Predictions of a model fitted to DFT for known or invented materials (not calculations)

ML-DFT-r2SCAN run on La₂Bi₄O₉ in P2₁/c finished: incompressibility = 56 GPa
an ML model of the study of adsorption in HSE06+D4 (starting from r²SCAN's structures) run on Co8Al in I4/mmm, (301) surface finished: H* adsorption energy ΔE_ads (hybrid DFT, HSE06+D4) = -0.78 eV
ML-r²SCAN+rVV10 with HSE06 band edges run on La₂GeI₂ (0001) grown on K₂Te (111) finished: Ev(La₂GeI₂) - Ev(K₂Te) = -0.47 eV
ML-DFT-r2SCAN run on KRbHfTa₂GeO₁₀ in P1 finished: average electron effective mass = 1.01 m₀
ML-r²SCAN+rVV10 with HSE06 band edges run on ZnMoTeO₆ in P2₁2₁2, F on the Te site (remark: further charges may be stable) finished: transition level ε(+1/0) measured from the VBM = 1.36 eV
ML-DFT-r2SCAN run on a-SiO₂/a-HfO₂ heterostructure with a ternary oxide interlayer of 50 cation% Pa and 50 cation% La (remark: a learned potential made the glass; this method failed a lab check; the HfO2 is largely crystalline) finished: threshold voltage shift = -0.348 V
ML-DFT-HSE06 run on MgS in Fm-3m, Al on the Mg site (remark: further charges may be stable) finished: transition level ε(+1/0) measured from the VBM = 3.59 eV
ML-r²SCAN+rVV10 run on amorphous Ti44La21Si19Au16 oxide (remark: a learned potential made the glass) finished: gravimetric density = 5.10 g/cc
ML-DFT-r2SCAN run on a-SiO₂/a-HfO₂ heterostructure with a ternary oxide interlayer of 75 cation% Sr and 25 cation% Cs (remark: a learned potential made the glass; this method failed a lab check; the HfO2 is largely crystalline) finished: threshold voltage shift = -1.440 V
ML-r²SCAN+rVV10 run on a-(La₂O₃)₀.₃₉₉(TiO₂)₀.₃₀₈(ZrO₂)₀.₂₉₄ (remark: a learned potential made the glass) finished: Young's modulus of elasticity = 96 GPa
ML-r²SCAN+rVV10 with HSE06 band edges run on monolayer HfSe₂ contacted by PdTe₂ (remark: this method failed a lab check) finished: n-type Schottky barrier = 0.27 eV
ML-r²SCAN+rVV10 run on monolayer InSe contacted by Cr (110) finished: unrelaxed work of adhesion = 4.02 J/m^2
ML-DFT-r2SCAN run on amorphous Mo52Ni27La21 (remark: a learned potential made the glass; the modulus is about 15% above a fully relaxed glass's) finished: Young's modulus of elasticity = 75 GPa
ML-r²SCAN+rVV10 run on CuCd₂GaTe₄ in I-42m finished: isotope-pure κph at T = 300 K, averaged over directions (BTE, r2SCAN) = 4.3 W/m·K
ML-r²SCAN+rVV10 run on GaAlSe₃ in C2/m, neutral Ga monovacancy, Ga-rich finished: formation energy E_f = 3.37 eV
ML-r²SCAN+U run on RbBiSi₃O₈ in P-1 finished: valence-band hole effective mass = 5.7 m₀